The numbers that follow are not calculations or measurements: all are machine-learned estimates of what the specified method would give. Some random noise has been added.

The estimated HSE06 result for the association energy (energy released on pairing, with all species neutral) of monoclinic HfO2 containing the Hf monovacancy and Br on the O sublattice as nearest neighbours is 6.4 eV.
Property: segregation energy (minimum dopant energy over interface sites minus its energy within the semiconductor); system: the Sb-on-Si substitution sitting between the amorphous Y0.8Ta0.2O1.7 film and the SiGe3(001) surface (remark: an idealized interface; a learned potential made the glass); estimated r2SCAN value: -0.59 eV.
Checked the estimated r2SCAN+rVV10 relaxed film-substrate work of separation for C-ended tungsten carbide-type WC(0001) coated with Pd(001), with a sheet density of 5.7e14 F atoms per cm² at the boundary (remark: this method has passed no lab check, and failed one on pairs that react) and got about 2.0 J/m2.
Q: What is the estimated HSE06 pair binding energy (energy of the isolated neutral defects minus that of the neutral pair) for monolayer MoTe2 with an added Ni atom on top of the layer sitting right next to a single Al atom replacing Te? A: 1.4 eV.
Entry for one Cu atom adsorbed on the sheet as a nearest neighbour of a single Cr adatom in monolayer MoSe2 (remark: all defects neutral): estimated HSE06 binding energy = 0.85 eV.
The estimated HSE06 value of the binding energy (drop in energy from two distant neutral defects to one neutral pair) for an interstitial O atom next to the Sr_In substitutional defect in InP is 1.1 eV.
For a vacancy whose nearest neighbours include one B and three P in germanium, estimated HSE06 gives the total binding energy (fully separated minus clustered, neutral charge states throughout) as 4.5 eV.
Applied to a pair of adjacent defects in monolayer MoS2 comprising an added C atom on top of the layer and the P_S substitutional defect, estimated HSE06 gives the defect-pair binding energy (all species neutral, positive for attraction) as about 1.0 eV.
Estimated HSE06 cumulative binding energy for a vacancy whose nearest neighbours include three Zn and one Be in germanium (remark: all defects neutral): 3.24 eV.
In this work, the relaxed film-substrate work of separation for the In(101)/fluorite-type CeO2(111) junction incorporating 0.89 ML of F (remark: this method failed a lab check: a work of adhesion's change between two substrates) at the estimated r2SCAN+rVV10 level is 1.48 J/m2.
In the case of an extra N atom between lattice sites at the buried interface of La5Si3-covered Ge(111) (remark: an idealized interface), the interfacial segregation energy (energy at the preferred interface site, taking the semiconductor interior as zero) from estimated r2SCAN is -3.3 eV.
Next is RuAl(110)/orthorhombic perovskite-type YAlO3(100) with 2.6e14 C atoms per square centimetre between film and substrate (remark: this method failed a lab check: a work of adhesion's change between two substrates), where estimated r2SCAN+rVV10 puts the relaxed work of separation at 1.6 J/m².
The estimated r2SCAN prediction for the relaxed work of separation (cost per unit area of detaching the film, with the impurity on the more favourable face) of the Sr(111)/TaN-ended Ta2N(-12-11) (ε-Fe2N structure) interface after the addition of 12.7 atoms/nm² of Cl (remark: not checked against measurements) is 0.4 J/m2.
Using estimated HSE06, we find that the pair binding energy (neutral charge states, negative if unbound) for the nearest-neighbour configuration of the Al interstitial and Sn on a host lattice site in Ge (Fd-3m) is about 0.5 eV.
Within the estimated r2SCAN approximation, the segregation energy (minimum dopant energy over interface sites minus its energy within the semiconductor) for Se on the Si sublattice at the interface of Si(110) with an overlayer of TaB2 (AlB2 type) (remark: an idealized interface) takes the value about -3.2 eV.
Within the estimated r2SCAN approximation, the dopant segregation energy (best interface site relative to the semiconductor interior, negative if the interface is preferred) for Rh2Ge (Co2Si type) on SiGe(001) with a single S interstitial at the interface (remark: an idealized interface) takes the value -2.5 eV.
With exchange and correlation described by estimated HSE06, the binding energy (energy released when two neutral defects form a neutral pair) for a single Ti interstitial and Na at an interstitial site side by side in silicon is 1.2 eV.
The estimated r2SCAN data give the solute segregation energy (energy with the dopant at its preferred interface site less that with it in the semiconductor) for interstitial Pt at the interface of TaGe2 on Ge(110) (remark: an idealized interface) as -2.1 eV.
